Surrogate-model predictions

surrogate HSE06 gives Cl(C)–Cl(i) in 4H-silicon carbide a binding energy (positive if they attract) (Cl_C(+1) + Cl_i(-1) → Cl_C–Cl_i(0)) of 1.74 eV.

ML-estimated HSE06 gives Cu(In)–Sc(In) in c-indium sesquioxide (remark: shallow levels aren't counted) a transition level above valence band (+2/+1) of 0.16 eV.

ML-predicted HSE06 gives interstitial Cl next to interstitial Cr in diamond cubic Si (Fd-3m) (remark: shallow levels aren't counted) a transition level above valence band (+2/+1) of 0.28 eV.

surrogate HSE06 gives Y on Mg's site next to interstitial Cu in MgO (Fm-3m) a binding energy (positive if they attract) (Y_Mg(+1) + Cu_i(-1) → Y_Mg–Cu_i(0)) of 1.1 eV.

ML-predicted r²SCAN gives Cd migration by the interstitial mechanism in C (Fd-3m) (diamond-cubic, charge 0) a migration barrier of 1.88 eV.

surrogate HSE06 gives Nb(In)–Sc(In) in monoclinic InGaZnO4 (IGZO) (P2/m, #10) (alloy with ordered site occupancy) a binding energy (positive if they attract) (Fermi level at the valence band's top) of 0.14 eV.

estimated HSE06 gives Li(Ga)–V(Ga) in β-gallia (C2/m, #12) a binding energy (positive if they attract) (Li_Ga(-1) + v_Ga(-1) → Li_Ga–v_Ga(-2)) of 0.46 eV.

ML-estimated HSE06 gives Ta on Ge's site next to a vacancy of Ge in zinc-blende SiGe (F-43m) (an ordered alloy) (remark: shallow levels aren't counted) a transition level above valence band (-1/-2) of 0.89 eV.

surrogate r²SCAN predicts that the Mo–vacancy pair moving on the Ga sublattice in GaN (gallium(III) nitride) (neutral) has a migration barrier of 2.76 eV.

ML-estimated HSE06 predicts that Si on Hf's site next to interstitial Fe in HfO2 (Pca21) has a binding energy (positive if they attract) (Si_Hf(-2) + Fe_i(0) → Si_Hf–Fe_i(-2)) of 1.06 eV.

ML-r²SCAN gives F(i) diffusion in Nb (niobium metal) a migration barrier of 0.74 eV.

estimated HSE06 predicts that Mg(Zr)–Y(Zr) in monoclinic zirconium oxide (P2_1/c, #14) (remark: shallow levels aren't counted) has a transition level above valence band (-1/-3) of 1.7 eV.

surrogate HSE06 gives Hf(Ga)–Ni(i) in GaAs (gallium(III) arsenide) a binding energy (positive if they attract) (Fermi level at the conduction band's bottom) of 0.14 eV.

ML-predicted HSE06 predicts that Be on Si's site next to Mo on Si's site in ZrSiO4 (I41/amd) (remark: shallow levels aren't counted) has a transition level below conduction band (0/-1) of 2.74 eV.

ML-predicted r²SCAN predicts that Fe migration by the interstitial mechanism in Al2O3 (R-3c) (corundum, charge 0) has a migration barrier of 2.15 eV.

ML-estimated HSE06 gives Ca(Si)–Mg(Si) in beta-silicon nitride (P6_3/m, #176) a binding energy (positive if they attract) (Ca_Si(-1) + Mg_Si(-1) → Ca_Si–Mg_Si(-2)) of 0.48 eV.

ML-r²SCAN predicts that Ge(i) diffusion in AlAs (aluminum arsenide) (-2 charge state) has a migration barrier of 0.99 eV.

ML-HSE06 predicts that P on O's site next to Sr on Y's site in cubic Y2O3 (Ia-3) has a binding energy (positive if they attract) (Fermi level at mid-gap) of 0.27 eV.

surrogate HSE06 gives the Y–vacancy pair moving on the Be sublattice in wurtzite beryllia (-1 charge state) a migration barrier of 2.43 eV.

ML-predicted HSE06 gives Mo(Ga)–Zr(In) in CuAu-I ordered InGaAs2 (P-4m2, #115) (alloy with ordered site occupancy) a binding energy (positive if they attract) (Mo_Ga(0) + Zr_In(+1) → Mo_Ga–Zr_In(+1)) of 0.06 eV.

ML-r²SCAN predicts that Si migration by the vacancy mechanism in ZnTe (F-43m) (zinc-blende, on Zn's site, paired with a vacancy of Zn, charge -2) has a migration barrier of 1.62 eV.

ML-HSE06 predicts that Si(B)–Ta(B) in zinc blende boron nitride has a binding energy (positive if they attract) (Si_B(-1) + Ta_B(-1) → Si_B–Ta_B(-2)) of 1.89 eV.

ML-predicted HSE06 predicts that Sc on Sr's site next to interstitial Li in tetragonal SrTiO3 (I4/mcm) has a binding energy (positive if they attract) (Sc_Sr(+1) + Li_i(+1) → Sc_Sr–Li_i(+2)) of 0.13 eV.

surrogate HSE06 gives Ta(Al)–K(i) in AlN (aluminum nitride) a binding energy (positive if they attract) (Fermi level at the conduction band's bottom) of 1.78 eV.

ML-HSE06 predicts that Na(Hf)–Si(Hf) in hafnon (hafnium orthosilicate) has a binding energy (positive if they attract) (between neutral defects) of 1.26 eV.

estimated HSE06 gives Ca(i) diffusion in bulk 2H-molybdenum(IV) sulfide (+2 charge state) a migration barrier of 1.33 eV.

estimated HSE06 gives Sc on Hf's site next to interstitial O in HfZrO4 (Pc) (an ordered alloy) (remark: shallow levels aren't counted) a transition level below conduction band (+2/+1) of 4.96 eV.

ML-r²SCAN predicts that the Sr–vacancy pair moving on the Ca sublattice in fluorite-type calcium fluoride (-2 charge state) has a migration barrier of 2.51 eV.

surrogate r²SCAN gives Co migration by the interstitial mechanism in La2O3 (P-3m1) (hexagonal, charge -1) a migration barrier of 0.75 eV.

ML-predicted HSE06 gives B(i) diffusion in cuprite dicopper oxide (+3 charge state) a migration barrier of 0.92 eV.

ML-estimated HSE06 predicts that Al(Zn)–W(Zn) in cubic zinc(II) sulfide has a binding energy (positive if they attract) (Al_Zn(+1) + W_Zn(-2) → Al_Zn–W_Zn(-1)) of 0.88 eV.

ML-estimated HSE06 gives Mg(Sn)–Li(i) in rutile stannic oxide (P4_2/mnm, #136) (remark: shallow levels aren't counted) a transition level above valence band (+1/0) of 0.57 eV.